Estimated by a model fitted to DFT

With ML-predicted r2SCAN+rVV10, we obtain for Na3Sb(10-10) covered by Cu2GeTe3(121) (remark: this method failed a lab check: work of separation) a work of separation per unit area of 0.75 J m-2.

With ML-predicted r2SCAN+rVV10, we obtain for P63/mmc LaSeF(10-10) on R-3m RbTbSe2(10-11) a work of separation per unit area of 0.58 J m-2.

With ML-predicted r2SCAN+rVV10, we obtain for SiSe2(100) covered by MgAl2O4(111) a work of separation per unit area of 0.58 J m-2.

Calculations on NbSb2(001) covered by TmTl(111) with ML-predicted r2SCAN+rVV10 yield a work of separation per unit area of 2.53 J m-2.

With ML-predicted r2SCAN+rVV10, we obtain for Cs2GeF6(111) covered by MgAu(111) (remark: this method failed a lab check: work of separation) a work of separation per unit area of 0.3 J m-2.

With ML-predicted r2SCAN+rVV10, we obtain for Os(10-11) covered by NiS(10-11) a work of separation per unit area of 3.36 J m-2.

With ML-predicted r2SCAN+rVV10, we obtain for Cu(110) covered by TmAu(100) a work of separation per unit area of 3.21 J m-2.

Calculations on Li2Se(111) covered by MoB(001) with ML-predicted r2SCAN+rVV10 (remark: this method failed a lab check: work of separation) yield a work of separation per unit area of 0.63 J m-2.

Calculations on KErS2(10-14) covered by Ti3InN(100) with ML-predicted r2SCAN+rVV10 (remark: this method failed a lab check: work of separation) yield a work of separation per unit area of 1.52 J m-2.

Calculations on CuInTe2(110) covered by YAg(110) with ML-predicted r2SCAN+rVV10 (remark: this method failed a lab check: work of separation) yield a work of separation per unit area of 1.66 J m-2.

Calculations on Cmcm SrSn(001) on P63/mmc Ho(0001) with ML-predicted r2SCAN+rVV10 yield a work of separation per unit area of 1.63 J m-2.

Calculations on YCu5(10-10) covered by Zr2Si(101) with ML-predicted r2SCAN+rVV10 yield a work of separation per unit area of 2.97 J m-2.